Surrogate-model predictions for known or invented materials (not simulated directly)

| Compound | Symmetry | Method | Worst-axis resistivity scaling figure of merit ρ$_0$ × λ [×10⁻¹⁶ Ω m²] |
|---|---|---|---|
| Ti6Ni5Co | C2/m | ML-r²SCAN | 23.3 |
| Ti$_2$Zn$_3$IrRh$_8$ | R$\bar{3}$m | ML-r²SCAN | 18.6 |
| Y$_6$IrTe$_2$ | P$\bar{6}$2m | ML-r²SCAN+rVV10 | 50.0 |
| Na$_2$LiMnAs$_2$ | Ibam | ML-r²SCAN | 130 |
| Mg$_3$Nb$_{42}$Fe$_4$Ni$_2$W$_3$ | P4/nmm | ML-r²SCAN | 23.6 |
| YIrIn$_4$Ga | P4/mmm | ML-r²SCAN | 22.5 |
| Sc3AgSi3 | C2/m | ML-r²SCAN | 38.6 |
| Cr$_5$Rh$_6$Ge | Immm | ML-r²SCAN | 23.6 |
| Ni$_2$TiTe$_3$ | R32 | ML-r²SCAN+rVV10 | 52 |
| La$_2$Mn$_2$Zn | C2/c | ML-r²SCAN | 44.8 |
| Sc$_2$MgSn$_3$ | C2/c | ML-r²SCAN | 33.0 |
| InPd$_3$Pt$_3$ | R$\bar{3}$m | ML-r²SCAN | 14.4 |
| Y$_6$CuSe$_2$ | Fmmm | ML-r²SCAN | 55 |
| Rh$_2$Co$_7$Te | P$\bar{1}$ | ML-r²SCAN | 21.0 |
| Pd$_2$HfCu | P6$_3$/mmc | ML-r²SCAN | 15.5 |
| Sm$_3$AlGa$_6$B$_6$Ir$_6$ | Fddd | ML-r²SCAN | 44.8 |
| Sc$_5$InAl$_2$ | I4/mcm | ML-r²SCAN | 39.7 |
| Ba$_2$GaSn$_3$ | Cm | ML-r²SCAN | 44.8 |
| CrRh$_2$Pd | Ama2 | ML-r²SCAN | 14.6 |
| TlPb | R$\bar{3}$m | ML-r²SCAN | 10.7 |
| Mn$_4$OsRu$_5$ | Fmm2 | ML-r²SCAN | 24.6 |
| Mg$_6$VGa$_2$ | P$\bar{6}$2m | ML-r²SCAN | 28.0 |
| BaSrCaZn | P4mm | ML-r²SCAN | 35.2 |
| AuW6Te6 | C2 | ML-r²SCAN+rVV10 | 164 |